Surrogate-model predictions

RuAl(100) with a MoB$_{2}$(10$\bar{1}$4) overlayer by ML-estimated r²SCAN+rVV10 => work of separation 5 J/m²
KZnF$_{3}$(100) with a Zr$_{3}$Al$_{3}$C$_{5}$(0001) overlayer by ML-estimated r²SCAN+rVV10 (remark: this method failed a lab check: work of separation) => work of separation 2.05 J/m²
NbTe$_{4}$(110) with a Zn(0001) overlayer by ML-estimated r²SCAN+rVV10 => work of separation 0.54 J/m²
ZrAl$_{3}$(001) with a Mg(10$\bar{1}$1) overlayer by ML-estimated r²SCAN+rVV10 => work of separation 1.94 J/m²